To the reader: each result here is what a machine-learned model estimates the named functional would give, not a calculation or measurement. Some random noise has been added.

Estimated DFT-r2SCAN interfacial segregation energy (energy at the preferred interface site, taking the semiconductor interior as zero) for an extra zinc atom between lattice sites at the plane of contact between TiPt3 (relaxed from COD 1539263) and Si (110) (remark: an idealized interface): about -2.6 eV.
We consider carbon on the Se sublattice immediately neighbouring one zinc atom adsorbed on the sheet in MoSe2 monolayer, for which the estimated DFT-HSE06 pairing energy (isolated neutral defects minus neutral pair, positive if bound) is 1.9 eV.
Next is K (110) in contact with LaB6 (111) across an interface containing 12.8 atoms of hydrogen per square nanometre (remark: this method has passed no lab check, and failed one on pairs that react), where estimated r2SCAN+rVV10 puts the relaxed work of separation (cost per unit area of detaching the film, with the impurity on the more favourable face) at about 1.1 J m-2.
Entry for PtGe on Si (111) with an interstitial boron atom at the interface (remark: an idealized interface): estimated DFT-r2SCAN segregation energy (minimum dopant energy over interface sites minus its energy within the semiconductor) = -2.4 eV.
If you need the relaxed separation work for a film of In (101) on tetragonal zirconia-type HfO2 (101) with titanium at a dose of 5.4e14 cm^-2 at the interface (remark: this method failed a lab check: a work of adhesion's change between two substrates), estimated r2SCAN+rVV10 gives about 1.1 J m-2.
Evaluating the pair binding energy (neutral charge states, negative if unbound) for the Sb_S substitutional defect in the first coordination shell of substitutional niobium on the Mo site in MoS2 monolayer with estimated DFT-HSE06 gives 0.8 eV.
If you need the pair binding energy (neutral defects, positive means attraction) for C on Ge's site next to Ti on Ge's site in diamond-cubic Ge (Fd-3m), estimated DFT-HSE06 gives about 1.1 eV.
The short answer is that the estimated DFT-r2SCAN interface segregation energy (referenced to the dopant inside the semiconductor, negative if the best interface site attracts it) for one nitrogen atom in place of a host Si atom at the interface of amorphous Ga0.7La0.3O1.5 on Si (100) (remark: an idealized interface; a learned potential made the glass) is -1.7 eV.
For the binding energy (neutral pair from neutral constituents, energy released on pairing) for the B-Nb pair (B(Si)–Nb(Si)) in zinc-blende Si0.5Ge0.5 (an ordered alloy), the estimated DFT-HSE06 value is 1.1 eV.
If estimated r2SCAN+rVV10 is used for YAlO3 (010) covered first with carbon at a dose of 1.3e15 cm^-2 and then with W (110) (remark: this method failed a lab check: a work of adhesion's change between two substrates), the resulting relaxed interfacial work of separation is 2.0 J m-2.
Going by estimated DFT-r2SCAN, the minimum segregation energy (interface minus semiconductor interior, at the most favourable site) for silicon on the Ge sublattice at the Ge (111) face beneath a layer of Zr2Si (remark: an idealized interface) should be -0.06 eV.
Checked the estimated DFT-HSE06 binding energy (positive if they attract) (between neutral defects) for the Va_Ge–Cr_i center in diamond-cubic Ge (#227) and got 2.98 eV.
Estimated DFT-HSE06 predicts the binding energy (positive if they attract) (between neutral defects) for a selenium–nickel defect pair (Se_{O}–Ni_{i}) in tetragonal TiSrO3 (I4/mcm) to be about 0.4 eV.
In estimated r2SCAN+rVV10, the separation energy per unit area (after relaxation, impurity kept on the side that minimizes the energy) associated with V (110)/HfC (110) with 6.6 atoms of boron per square nanometre between film and substrate (remark: this method has passed no lab check, and failed one on pairs that react) is about 5.5 J m-2.
Estimated DFT-HSE06 | the defect in diamond-cubic Ge (Fd-3m) made by adding one hydrogen atom in an interstitial position to the vacancy-centred BeV cluster | interstitial detachment energy (cost of moving the added interstitial far from the cluster, all species neutral) | 2.3 eV
